Machine-learning estimates, not calculations

With estimated HSE06, we obtain for the As_Si substitutional defect as a nearest neighbour of the Cr interstitial in silicon a binding energy of the complex formed via As_Si(+1) + Cr_i(+1) → As_Si–Cr_i(+2) of -0.41 eV.
With ML-HSE06, we obtain for the 1NN complex of the Cr_i defect with one Re atom in place of a host Zr atom in m-ZrO2 a charge-conserving binding energy for Re_Zr(-1) + Cr_i(-1) → Re_Zr–Cr_i(-2) of 1.16 eV.
With ML-HSE06, we obtain for the Lu_In-H_i complex in bixbyite In2O3 an energy released by the reaction Lu_In(0) + H_i(+1) → Lu_In–H_i(+1) of 0.09 eV.